Estimates from a network trained on simulations for real and hypothetical materials:

When a Gd5Si3 contact on Ge(001) is calculated with ML-r2SCAN, the interface energy E_int is -0.6 J/m².
When the (100) surface of K2Te2O5 (P21/c) is calculated with ML-r2SCAN, the ionization potential is 5.2 eV.
When Ta0.62La0.22Nb0.16O2.28 glass is calculated with ML-r2SCAN+rVV10 (remark: a learned potential made the glass), the Young's modulus is 83 GPa.
We ran ML-r2SCAN on a neutral O vacancy in Ga7AlO12 (P-1) (O-rich) and found that its ΔE_f is 4.5 eV.
When Ga0.66In0.18Si0.16O1.58 glass is calculated with ML-r2SCAN+rVV10 (remark: a learned potential made the glass), the Young's modulus is 104 GPa.
When Y7Hf6Ni18Ge12 (Immm) is calculated with ML-r2SCAN, the estimated bandgap energy is 0.0 eV.
When the (114) Cu3MnSe4 surface (I-42m) is calculated with ML-r2SCAN, the specific surface energy is 0.4 J/m².
When HfPd4In (C2/m) is calculated with ML-r2SCAN, the modulus of rigidity (G) is 45 GPa.
When Ca8Zn6SnB2Pd4Ru5 (P4/mbm) is calculated with ML-r2SCAN, the bulk modulus B is 81 GPa.
When a V_Ta center in Ra2CoTaO6 (Fm-3m) (at the chemical potential limit most favorable to the defect) is calculated with ML-r2SCAN with HSE06 band edges (remark: further charges may be stable), the formation energy for E_F in the middle of the band gap is 3.5 eV.
When KThAgB2O6 (C2/c) is calculated with ML-r2SCAN, the m_e* is 0.8 mₑ.
We ran ML-r2SCAN+rVV10 on Al0.81Y0.1B0.09OxNy glass (N/(N+O) = 0.5) (remark: a learned potential made the glass) and found that its Young's modulus is 174 GPa.